Machine-learning estimates, not calculations

We ran estimated HSE06 on a complex of a Ge_Si substitution and a Fe atom at an interstitial site in 4H-SiC (P63mc) and found that its binding energy, neutral complex from neutral partners is 0 eV.